Mo2C–GaSb(110) interface / ML-r2SCAN / specific interface energy γ_i 1.49 J/m^2
Li3CoAl3Ni2 [No. 189], single Al ↔ Co site swap, charge: 0 / ML-r2SCAN / E_f (close antisite pair) 0.42 eV
GeAl2Si2O8 [No. 15] / ML-r2SCAN / modulus of rigidity (G) 33.9 GPa
RuCrN2 [No. 115] / ML-PBEsol / formation energy from the elements -0.22 eV atom⁻¹
orthorhombic NaMgF3(010) grown on monoclinic PrNbO4(010) / ML-r2SCAN+rVV10 (remark: this method failed a lab check) / work of separation W_sep 1.19 J/m^2
cubic Pt(100) deposited on cubic InSb(111)A / ML-r2SCAN+rVV10 with HSE06 band edges (remark: this method failed a lab check) / E_c − E_F at the interface 0.02 eV
ordered PrAgSe1.2S0.8 [No. 2] / ML-HSE06 (remark: 4f levels left out) / predicted energy gap 2.02 eV
Li(110) on Ti-terminated Ti5Si3(0001) / ML-r2SCAN+rVV10 (remark: this method failed a lab check) / work of separation W_sep 1.79 J/m^2
Sr2Mg3F10 [No. 12], V_F center / ML-DD-RSH-CAM (remark: further charges may be stable) / transition level ε(0/−) measured from the VBM 9.34 eV
Co9Te28PdRh4(1 1 0) [No. 3] / ML-r2SCAN / surface energy 0.50 J/m^2
CuInSiS4 [No. 82], In_Si center, defect formation energy minimized over growth conditions / ML-r2SCAN with HSE06 band edges (remark: further charges may be stable) / formation energy (E_F = E_g/2) 0.56 eV
Mg6N3ClF2(10-11) [No. 164] / ML-r2SCAN / ionization energy 4.17 eV